Predictions of a model fitted to DFT for possibly hypothetical materials

[ML-HSE06+SOC] In₀.₄₃₇₅Ga₀.₅₆₂₅As/gallium phosphide heterojunction grown on GaAs(001): estimated bandgap of GaP = 1.6 eV
[ML-DFT (r2SCAN)] Mg₂₉Cu₄Pd₁₅Rh₆ (P2, no. 3): L* value = 83
[ML-r2SCAN+SOC] Cs₂K₄TaAsO₈ (I4̄2m, no. 121): magnitude of the valence-band spin splitting = 0.1 meV
[ML-DFT (r2SCAN)] SrCeO (P1̄, no. 2): mean atomic volume = 32 Å3/atom